Properties predicted by machine learning for materials that may not exist (not calculations):

According to ML-DFT-r2SCAN, Zr<sub>4</sub>CoC<sub>2</sub> in Cmcm (remark: without LO-TO splitting) has a highest Γ-point phonon frequency of 555 cm-1.
At the ML-DFT-r2SCAN level, YGe<sub>2</sub>RuO<sub>7</sub> in C2 (remark: without LO-TO splitting) shows a highest Γ-point phonon frequency of 861 cm-1.
According to ML-DFT-r2SCAN, Na9Be3Al10O21(AlO3) in R3 (remark: without LO-TO splitting) has a highest Γ-point phonon frequency of 1008 cm-1.
At the ML-DFT-r2SCAN level, B<sub>2</sub>AsPS<sub>6</sub> in Cmcm (remark: without LO-TO splitting) shows a highest Γ-point phonon frequency of 895 cm-1.
At the ML-DFT-r2SCAN level, AuInSe<sub>2</sub> in R-3m (remark: without LO-TO splitting) shows a highest Γ-point phonon frequency of 252 cm-1.
According to ML-DFT-r2SCAN, Sr2La2OsO9 in P63cm (remark: without LO-TO splitting) has a highest Γ-point phonon frequency of 796 cm-1.
At the ML-DFT-HSE06 level, C<sub>16</sub>H<sub>18</sub>N<sub>4</sub>O<sub>2</sub> in P-1 (remark: without LO-TO splitting) shows a highest Γ-point phonon frequency of 3294 cm-1.
According to ML-DFT-r2SCAN, V5W4Rh in P4/mmm (remark: without LO-TO splitting) has a highest Γ-point phonon frequency of 332 cm-1.
At the ML-DFT-r2SCAN level, CuMg2Se6 in Pbca (remark: without LO-TO splitting) shows a highest Γ-point phonon frequency of 290 cm-1.
According to ML-DFT-r2SCAN, VN in Fm-3m (remark: without LO-TO splitting) has a highest Γ-point phonon frequency of 430 cm-1.
According to ML-DFT-r2SCAN, RbY<sub>3</sub>F<sub>10</sub> in Fm-3m (remark: without LO-TO splitting) has a highest Γ-point phonon frequency of 501 cm-1.
At the ML-DFT-r2SCAN level, Sr<sub>9</sub>MgIn<sub>3</sub>Pd<sub>7</sub> in I4/mmm (remark: without LO-TO splitting) shows a highest Γ-point phonon frequency of 188 cm-1.